These calculated values have been blurred a little, so none is exact

At the approximate DFT-HSE06 level, a Hf vacancy paired with the H interstitial in HZO (space group Pc, monoclinic) (ordered alloy) (remark: the host may rearrange around v_Hf–H_i(0); v_Hf(0) can rearrange into a lower defect; the host may rearrange around v_Hf(0); v_Hf can rearrange into a lower defect) shows a binding energy (positive if they attract) (between neutral defects) of 5.2 eV.
According to approximate DFT-HSE06, a C-on-O substitution paired with a C-on-O substitution in bixbyite indium oxide (remark: C_O–C_O(+8) is lower with its parts further apart; C_O–C_O(+8) may not be converged; the host may rearrange around C_O(+4); a level of C_O–C_O may be missing) has a binding energy (positive if they attract) (C_O(+4) + C_O(+4) → C_O–C_O(+8)) of -4.17 eV.